Estimated by a model fitted to DFT

Calculations on F-43m CdSe(100) deposited on P-4m2 Si₃Ge(110) [diamond structure (100)] with ML-estimated r2SCAN+rVV10 yield a separation work of 1.41 J/m².
With ML-estimated r2SCAN+rVV10, we obtain for Pnma CaZrO₃(100) deposited on Pcca BiGaO₃(001) a separation work of 1.62 J/m².
Calculations on P6/mmm ScB₂(0001) deposited on Pm-3m TbMg(100) with ML-estimated r2SCAN+rVV10 yield a separation work of 3.99 J/m².
With ML-estimated r2SCAN+rVV10, we obtain for I4/mmm In(101) deposited on Pm-3m HfRu(110) a separation work of 2.65 J/m².
Calculations on Cmcm YGe(001) on I-42d AgGaSe2(110) with ML-estimated r2SCAN+rVV10 (remark: this method failed a lab check: work of separation) yield a separation work of 1.58 J/m².
With ML-estimated r2SCAN+rVV10, we obtain for P-6m2 TaN(10-10) on Imm2 Cu2GeTe3(010) a separation work of 0.48 J/m².
Calculations on R-3m Ti5Al2C3(0001) on C2/c SrAl4O7(100) with ML-estimated r2SCAN+rVV10 (remark: this method failed a lab check: work of separation) yield a separation work of 2.13 J/m².
With ML-estimated r2SCAN+rVV10, we obtain for P4/mcc NbTe₄(110) deposited on Pm-3m Ca₃SnO(110) (remark: this method failed a lab check: work of separation) a separation work of 1.16 J/m².
Calculations on R-3m Ge4As2Te7(0001) on I4/mmm Ba2PbO4(112) with ML-estimated r2SCAN+rVV10 yield a separation work of 0.51 J/m².
Calculations on P6₃/mmc Zr(0001) deposited on F-43m AlSb(100) with ML-estimated r2SCAN+rVV10 (remark: this method failed a lab check: work of separation) yield a separation work of 2.47 J/m².
Calculations on Pnma SrRuO₃(010) deposited on Fm-3m Ag(100) with ML-estimated r2SCAN+rVV10 yield a separation work of 1.81 J/m².
Calculations on P4/mmm PdHg(101) deposited on C2/c BiVO₄(11-1) with ML-estimated r2SCAN+rVV10 (remark: this method failed a lab check: work of separation) yield a separation work of 0.69 J/m².
Calculations on Fm-3m Cu(110) deposited on Fm-3m Rb₂SnCl₆(111) with ML-estimated r2SCAN+rVV10 (remark: this method failed a lab check: work of separation) yield a separation work of 1.03 J/m².
Calculations on I-42d MgGeAs2(110) on Pm-3m KZnF3(110) with ML-estimated r2SCAN+rVV10 yield a separation work of 0.98 J/m².
With ML-estimated r2SCAN+rVV10, we obtain for Pm-3m LaMg(110) deposited on P6/mmm TaB₂(10-11) a separation work of 2.63 J/m².
With ML-estimated r2SCAN+rVV10, we obtain for Pm-3n V₃Sb(110) deposited on Pnnm In₄Se₃(010) (remark: this method failed a lab check: work of separation) a separation work of 2.28 J/m².